Machine-learning estimates, not calculations

L12 NbRh<sub>3</sub>(110) grown on hexagonal MoS<sub>2</sub>(0001) by surrogate r2SCAN+rVV10 (remark: this method failed a lab check: work of separation) → interfacial work of separation 1.82 J m⁻²
hexagonal Ru(0001) grown on rhombohedral NaInSe<sub>2</sub>(10-14) by surrogate r2SCAN+rVV10 (remark: this method failed a lab check: work of separation) → interfacial work of separation 1.72 J m⁻²